These notes report only estimates from a machine-learned model of what the named methods would give, not calculations or measurements. Some random noise has been added.

For a system consisting of Ta-terminated Ta₂N(0001) (ε-Fe2N type) coated with Au(111), with H at an areal density of 8.3 nm^-2 at the boundary (remark: not checked against measurements), the surrogate DFT-r2SCAN work of separation after relaxation is 2.05 J m⁻².
Note that the surrogate DFT-HSE06 attachment energy (one extra neutral interstitial joining a neutral cluster, positive if bound) for a vacancy decorated with two C on adjacent substitutional sites in diamond cubic Si (No. 227) with one Zr atom in an interstitial position attached is about 4.9 eV.
Modelling the Sr(111)-on-Al-terminated Ti₂AlC(0001) (211 MAX type) interface carrying S at 1.43 monolayer coverage (remark: not checked against measurements) with surrogate DFT-r2SCAN, one finds that the work of separation after relaxation is 0.58 J m⁻².
Surrogate DFT-r2SCAN puts the minimum segregation energy (interface minus semiconductor interior, at the most favourable site) for substitutional Sb located at the Ge(100)/WSi₂ (MoSi2 type) boundary (remark: an idealized interface) at -0.8 eV.
In surrogate DFT-HSE06, the association energy (neutral pair from neutral constituents, energy released on pairing) associated with interstitial nitrogen complexed with interstitial zirconium (N(i)–Zr(i)) in diamond cubic Si (Fd-3m) is about 2.50 eV.
As for the dopant-decorated vacancy SiIn3V in diamond-cubic Ge (remark: all defects neutral), the cumulative binding energy with surrogate DFT-HSE06 comes out at 3.1 eV.
For a system consisting of B occupying one Ge site located at the Ge(100)/Cr boundary (remark: an idealized interface), the surrogate DFT-r2SCAN interfacial dopant segregation energy is about -0.8 eV.
For a vacancy decorated with three Ga on adjacent substitutional sites in diamond-cubic Ge (Fd-3m, no. 227) with Nb at an interstitial site attached (remark: all defects neutral), we find the surrogate DFT-HSE06 binding energy of the added interstitial to be about 2.7 eV.
Question: For the TiN(001)/MoSi₂(001) (molybdenum disilicide type) interface with 12.2 C atoms per square nanometre (remark: this method has passed no lab check, and failed one on pairs that react), what is the relaxed work of separation (impurity left on the energetically preferred surface) in surrogate r2SCAN+rVV10? Answer: about 0.4 J m⁻².
Within the surrogate DFT-HSE06 approximation, the complex binding energy (positive if bound) for neutral pair from neutral constituents for the Cr-W pair (Crᵢ–Wᵢ) in CdTe takes the value 3.3 eV.
Evaluating the binding energy E_b (isolated defects minus complex) for neutral pair from neutral constituents for the Br_Ge–P_Ge complex in diamond-cubic germanium with surrogate DFT-HSE06 gives about 1.50 eV.
For P at a site normally held by Ge in the interfacial region of GdSi₂/Ge(111) (remark: an idealized interface), we find the surrogate DFT-r2SCAN interfacial segregation energy (energy at the preferred interface site, taking the semiconductor interior as zero) to be -1.5 eV.
Our surrogate DFT-r2SCAN estimate of the best-site segregation energy (interface minus semiconductor interior) for interstitial Co at the interface of Si(100) with an overlayer of a-Tb₂O₃ (remark: an idealized interface; a learned potential made the glass) is -1.5 eV.
